Estimated by a model fitted to DFT

Compound	Space group	System	Method	Remark	Result
monoclinic HfO2	P21/c	nearest-neighbor pair of a vacant O site and substitutional Li on the Hf sublattice	estimated HSE06	shallow levels aren't counted	position of the +1/-1 level above the VBM 1.32 eV
4H-SiC	P63mc	Ge on Si's site next to interstitial vanadium (V, which isn't a vacancy)	surrogate HSE06	shallow levels aren't counted	transition level above valence band (+3/+2) 0.55 eV
α-quartz SiO2	-	Y at a Si site paired with interstitial F	surrogate HSE06	shallow levels aren't counted	transition level above valence band (+1/0) 0.98 eV